According to ML-r²SCAN+rVV10, amorphous In68Sn32 oxide (remark: a learned potential made the glass) has a formation energy per atom of -1.77 eV atom⁻¹.
At the ML-HSE level, BiSc$_{3}$Te$_{6}$ in Cm shows an ε$_{∞}$ of 12.8.
At the ML-r²SCAN level, a (010)-oriented surface of As$_{4}$BeMgSi$_{2}$ in Pc shows a γ$_{surf}$ of 0.72 J/m².
At the ML-r²SCAN+rVV10 level, I12H10Cl2N2Zn in P-1 shows a hole effective mass of 2.27 m_0.
According to ML-r²SCAN, SrLaB12 in P4/mmm has a bulk modulus of 166 GPa.
At the ML-r²SCAN level, Mg2Rh3As3 in Immm shows a bulk modulus of 125 GPa.
According to ML-r²SCAN, AuP$_{2}$Pd$_{8}$ in C2/m has a ΔE$_{f}$ of -0.38 eV atom⁻¹.
At the ML-r²SCAN+rVV10 level, Ba$_{3}$Bi$_{4}$Pt$_{2}$ in C2/m shows a shear modulus of 18.3 GPa.